Every entry in this file is a machine-learned estimate of what the listed functional would return, not a calculated or measured result. Some random noise has been added.

With the estimated HSE06 functional, the binding energy E_b (positive if bound) for neutral defects for a defect pair of the Te vacancy and a Cr dopant on a Zn site (VTe–CrZn) in zinc blende TeZn works out to 0.3 eV.
Using estimated HSE06, we find that the Eb (neutral defects, positive = bound) for the Ru(Al)–Te(O) center in theta-alumina is 1.9 eV.
If you need the pair binding energy for neutral pair from neutral constituents (positive means attraction) for the (Bi(Sb)–Ag(i)) defect complex in zinc-blende GaSb, estimated HSE06 gives 0.35 eV.
For the E_bind for neutral defects (energy cost of separating the pair) for a Nb–Nb defect pair (Nb(Ti)–Nb(i)) in anatase TiO2, the estimated HSE06 value is 0.0 eV.
Within estimated HSE06, the pair binding energy (neutral defects, positive = bound) for P substituting for Se complexed with Zr substituting for W in 2H-tungsten diselenide comes to -0.1 eV.
Turning to a defect pair of the silver interstitial and the palladium interstitial in zinc-blende ZnSe, the estimated HSE06 binding energy (positive if they attract) (between neutral defects) amounts to about 1.3 eV.
The estimated HSE06 prediction for the pairing energy (neutral pair from neutral constituents, > 0 is attractive) of interstitial vanadium complexed with interstitial Cr in ZnTe (F-43m) is about 3.3 eV.
